1. C7H5Cl2NS (space group P21/c): ML-r2SCAN+rVV10 hole eff. mass 6 m0
2. LiYAs2O7 (space group C2), Li and As on each other's sites, charge: 0: ML-DFT (r2SCAN) formation energy of a pair of neighbouring anti-site defects 3.8 eV
3. Zr2Ag (space group #139): ML-DFT (r2SCAN) (remark: without LO-TO splitting) highest Γ-point phonon frequency 202 cm-1
4. Y2Be2ZrO7 (space group #113): ML-DFT (r2SCAN) E_form -3.5 eV per atom
5. Ag (111)/NaTaO3 (001) stack: ML-r2SCAN+rVV10 with HSE06 band edges n-type SBH 0.3 eV
6. SrY(CN2)N (space group C2/c): ML-DFT (r2SCAN) static relative permittivity 16
7. MnNb/a-HfSiO4: ML-DFT (r2SCAN) (remark: a learned potential made the glass; this method failed a lab check) metal gate effective work function 4.1 eV
8. amorphous Ta52Ti20W15Ba13 oxide: ML-DFT (r2SCAN) (remark: a learned potential made the glass) static relative permittivity 18
9. Fm-3m Au(100) on Pmc21 AlInN2(010) [wurtzite (10-10)]: ML-r2SCAN+rVV10 with HSE06 band edges (remark: this method failed a lab check) n-type SBH 1.1 eV
10. Cu host with Bi solute at T = 400 K: ML-DFT (r2SCAN) free energy change per solute atom on segregation from the bulk to grain boundaries -1.0 eV
11. Mg24Ni7MnO32 (space group #221): ML-r2SCAN+U incompressibility 175 GPa
12. amorphous ZrO2-Ta2O5-HfO2 (25 mol% Ta2O5 and 22.5 mol% HfO2, balance ZrO2): ML-r2SCAN+rVV10 (remark: a learned potential made the glass) E-modulus 120 GPa
13. Au, dilute Sb solute: ML-DFT (r2SCAN) solution energy relative to the elemental solute 0.6 eV
14. Pnma SrRuO3(010) on R-3m NiCl2(0001): ML-r2SCAN+rVV10 with HSE06 band edges (remark: this method failed a lab check) n-type SBH 0.9 eV
15. amorphous Al2O3-SiO2-Y2O3 (34.7 mol% SiO2 and 6.6 mol% Y2O3, balance Al2O3): ML-hybrid DFT (HSE06) (remark: a learned potential made the glass) estimated bandgap energy with band tails included 5.5 eV
16. Ca6Gd4Si3NiGe3O25 (space group #82): ML-hybrid DFT (HSE06) estimated energy band gap 5.0 eV